These calculated values have been blurred a little, so none is exact

Within approximate HSE06, H at an interstitial site directly beside Mg occupying one Hf site in monoclinic HfO2 is found to have a binding energy when E_F lies at mid-gap of 1.09 eV.

Within approximate HSE06, B on Si's site next to Ga on Si's site in 4H-SiC is found to have a charge-conserving binding energy for B_Si(0) + Ga_Si(0) → B_Si–Ga_Si(0) of 0.85 eV.

Within approximate HSE06, the first-neighbour pair formed by substitutional Sc on the Ga site and substitutional Ge on the Ga site in wurtzite GaN is found to have a reaction energy gain for Ge_Ga(+1) + Sc_Ga(0) → Ge_Ga–Sc_Ga(+1) of -0.05 eV.

N on the O sublattice adjacent to a single C atom replacing Al in corundum (Al2O3) was studied in approximate HSE06 (remark: C_Al–N_O(+4) has rearranged away from the named sites; N_O(+4) may not be converged), where its binding energy evaluated at the valence band's top equals 1.91 eV.